Output of a DFT surrogate for materials that may not exist (not first-principles results)

When melt-quenched amorphous Ga0.19Ge0.45Te0.36 is calculated with ML-r2SCAN+rVV10 (remark: a learned potential made the glass), the material density is 5.39 g/cm³. When amorphous Fe40Co29B31 is calculated with ML-DFT (r2SCAN) (remark: a learned potential made the glass), the material density is 7.51 g/cm³. When melt-quenched amorphous P0.06Te0.44Se0.5 is calculated with ML-r2SCAN+rVV10 (remark: a learned potential made the glass), the material density is 4.93 g/cm³. When a-Co0.79Al0.06B0.15 is calculated with ML-DFT (r2SCAN) (remark: a learned potential made the glass), the material density is 8.11 g/cm³. We ran ML-r2SCAN+rVV10 on melt-quenched amorphous Ag–Te (10 at.% Ag and 90 at.% Te) (remark: a learned potential made the glass) and found that its material density is 6.19 g/cm³. When melt-quenched amorphous Ge0.4As0.32Te0.28 is calculated with ML-r2SCAN+rVV10 (remark: a learned potential made the glass), the material density is 5.28 g/cm³. When melt-quenched amorphous Ta0.68Al0.16Nb0.09Si0.07O2.305 is calculated with ML-r2SCAN+rVV10 (remark: a learned potential made the glass), the material density is 6.32 g/cm³. We ran ML-r2SCAN+rVV10 on amorphous Ge30Te23Se47 (remark: a learned potential made the glass) and found that its material density is 4.60 g/cm³. We ran ML-r2SCAN+rVV10 on melt-quenched amorphous Zn0.6Pb0.4O (remark: a learned potential made the glass) and found that its material density is 7.13 g/cm³. We ran ML-r2SCAN+rVV10 on amorphous N74Hf16Nb10 oxide (remark: a learned potential made the glass) and found that its material density is 4.29 g/cm³. We ran ML-r2SCAN+rVV10 on amorphous Hf70Sc18Al12 oxynitride with 35% N (remark: a learned potential made the glass) and found that its material density is 8.31 g/cm³. We ran ML-r2SCAN+rVV10 on amorphous Cu82B18 oxide (remark: a learned potential made the glass) and found that its material density is 5.01 g/cm³. When melt-quenched amorphous K0.3Sn0.06Se0.64 is calculated with ML-r2SCAN+rVV10 (remark: a learned potential made the glass), the material density is 4.17 g/cm³. When melt-quenched amorphous Nb0.39Se0.43S0.18 is calculated with ML-r2SCAN+rVV10 (remark: a learned potential made the glass), the material density is 5.30 g/cm³. When a-Fe0.46Ti0.36Ni0.06P0.12 is calculated with ML-DFT (r2SCAN) (remark: a learned potential made the glass), the material density is 6.17 g/cm³. When melt-quenched amorphous Al0.8Si0.08P0.06B0.06O1.6 is calculated with ML-r2SCAN+rVV10 (remark: a learned potential made the glass), the material density is 2.97 g/cm³. We ran ML-r2SCAN+rVV10 on amorphous Ta86Sc14 oxide (remark: a learned potential made the glass) and found that its material density is 7.25 g/cm³. We ran ML-r2SCAN+rVV10 on melt-quenched amorphous Pb0.56W0.38Si0.06O1.82 (remark: a learned potential made the glass) and found that its material density is 7.35 g/cm³. When amorphous Si40B43P17 is calculated with ML-DFT (r2SCAN) (remark: a learned potential made the glass), the material density is 3.97 g/cm³. When amorphous Sr57Zr32Ir11 oxide is calculated with ML-r2SCAN+rVV10 (remark: a learned potential made the glass), the material density is 5.15 g/cm³. We ran ML-r2SCAN+rVV10 on melt-quenched amorphous Si0.46Ga0.4P0.14O1.87 (remark: a learned potential made the glass) and found that its material density is 3.05 g/cm³. We ran ML-r2SCAN+rVV10 on melt-quenched amorphous Sr0.67Ti0.33O1.33 (remark: a learned potential made the glass) and found that its material density is 4.24 g/cm³. When amorphous Nb63Ca26Ti11 oxide is calculated with ML-r2SCAN+rVV10 (remark: a learned potential made the glass), the material density is 4.21 g/cm³. When amorphous B42Y34Ti24 oxide is calculated with ML-r2SCAN+rVV10 (remark: a learned potential made the glass), the material density is 3.87 g/cm³. When melt-quenched amorphous silicon zirconium oxynitride (Zr/(Si+Zr) = 0.12, N/(N+O) = 0.93) is calculated with ML-r2SCAN+rVV10 (remark: a learned potential made the glass), the material density is 3.38 g/cm³. We ran ML-r2SCAN+rVV10 on melt-quenched amorphous Hf0.2La0.06Se0.74 (remark: a learned potential made the glass) and found that its material density is 6.42 g/cm³. We ran ML-r2SCAN+rVV10 on amorphous B60N18Si16Ta6 oxide (remark: a learned potential made the glass) and found that its material density is 2.71 g/cm³. When amorphous Ge52S4Se23Te21 is calculated with ML-r2SCAN+rVV10 (remark: a learned potential made the glass), the material density is 5.06 g/cm³. When melt-quenched amorphous Ti0.55Hf0.19Si0.19Nb0.07O2.035 is calculated with ML-r2SCAN+rVV10 (remark: a learned potential made the glass), the material density is 4.70 g/cm³. We ran ML-r2SCAN+rVV10 on melt-quenched amorphous Ge0.45As0.18Se0.37 (remark: a learned potential made the glass) and found that its material density is 4.81 g/cm³. We ran ML-r2SCAN+rVV10 on amorphous Sn71Al29 oxide (remark: a learned potential made the glass) and found that its material density is 5.87 g/cm³. We ran ML-r2SCAN+rVV10 on amorphous Ge18Sb18Te64 (remark: a learned potential made the glass) and found that its material density is 5.66 g/cm³.